Estimates for ideal, clean interfaces

formula & functional & remark & result \\
\hline
F-43m ZnTe(110) on R-3m KPrS2(10-14) & surrogate r2SCAN+rVV10 & - & work of separation per unit area 0.4 J/m^2 \\
film of Fm3̄m TaN(100) on Imm2 Cu₂SnTe₃(010) & surrogate r2SCAN+rVV10 & - & work of separation per unit area 0.99 J/m^2 \\
film of Pm3̄m Cu₃Au(111) on I4/mmm WSi₂(110) & surrogate r2SCAN+rVV10 & - & work of separation per unit area 3.26 J/m^2 \\
film of C2/m CuAl(001) on P6₃/mmc Co(101̄0) & surrogate r2SCAN+rVV10 & - & work of separation per unit area 3.42 J/m^2 \\
film of Pnma BaCu₂S₂(001) on F4̄3m LuNiSb(110) & surrogate r2SCAN+rVV10 & - & work of separation per unit area 1.96 J/m^2 \\
film of P6₃/mmc Sr(0001) on Im3̄m Ta(111) & surrogate r2SCAN+rVV10 & - & work of separation per unit area 2.05 J/m^2 \\
film of P2₁/m TaSe₃(001) on Pbam Y₄C₅(010) & surrogate r2SCAN+rVV10 & - & work of separation per unit area 2 J/m^2 \\
P6/mmm YCu5(11-21) on Im-3m W(110) & surrogate r2SCAN+rVV10 & - & work of separation per unit area 3.81 J/m^2 \\
film of R3̄m Y₂C(0001) on I4₁/a BaMoO₄(101) & surrogate r2SCAN+rVV10 & this method failed a lab check: work of separation & work of separation per unit area 1.69 J/m^2 \\
film of Pm3̄m ZrRh₃(110) on Fm3̄m VN(100) & surrogate r2SCAN+rVV10 & - & work of separation per unit area 3.13 J/m^2 \\
film of Fm3̄m TiN(100) on P4/nmm InBi(001) & surrogate r2SCAN+rVV10 & - & work of separation per unit area 0.69 J/m^2 \\
film of Fm3̄m Rh₂P(111) on Fm3̄m NiSi₂(111) & surrogate r2SCAN+rVV10 & - & work of separation per unit area 3.28 J/m^2 \\
film of C2/m TaAs₂(201̄) on Pm3̄m YbPd(110) & surrogate r2SCAN+rVV10 & - & work of separation per unit area 2.21 J/m^2 \\
film of I4/mmm MoSi₂(110) on Pnma BaCu₂S₂(001) & surrogate r2SCAN+rVV10 & this method failed a lab check: work of separation & work of separation per unit area 2.08 J/m^2 \\
film of P3̄m1 HfTe₂(0001) on Cmc2₁ Cs₂S₃(110) & surrogate r2SCAN+rVV10 & this method failed a lab check: work of separation & work of separation per unit area 0.26 J/m^2 \\
film of P2₁/m HfTe₃(001) on Fd3̄m MgAl₂O₄(110) & surrogate r2SCAN+rVV10 & this method failed a lab check: work of separation & work of separation per unit area 0.4 J/m^2 \\
film of P6/mmm YCo₅(0001) on Fm3̄m HfO₂(111) & surrogate r2SCAN+rVV10 & this method failed a lab check: work of separation & work of separation per unit area 1.4 J/m^2 \\
film of Fm3̄m Pd(111) on I4/m Ti₅Te₄(110) & surrogate r2SCAN+rVV10 & - & work of separation per unit area 2.55 J/m^2 \\
film of I4/mcm Hf₂Si(001) on C2 Ni₅Ge₃(100) & surrogate r2SCAN+rVV10 & - & work of separation per unit area 4.94 J/m^2 \\
film of Pm3̄m ZrRu(110) on Fm3̄m Pb(111) & surrogate r2SCAN+rVV10 & - & work of separation per unit area 2.29 J/m^2 \\
film of Fm3̄m Pd(111) on Pm3̄m NdHg(100) & surrogate r2SCAN+rVV10 & - & work of separation per unit area 3.95 J/m^2 \\
Fe(110)/Pd₂Si(101̄1) & surrogate r2SCAN+rVV10 & this method has passed no lab check, and failed one on pairs that react & interface separation energy 3.3 J/m^2 \\
film of Pm3̄m LaPd₃(100) on Pm3̄m CoGa(110) & surrogate r2SCAN+rVV10 & - & work of separation per unit area 3.2 J/m^2 \\
film of I4/mcm Ta₂Si(101) on I4/mmm Ca₂ZnN₂(110) & surrogate r2SCAN+rVV10 & this method failed a lab check: work of separation & work of separation per unit area 2.72 J/m^2 \\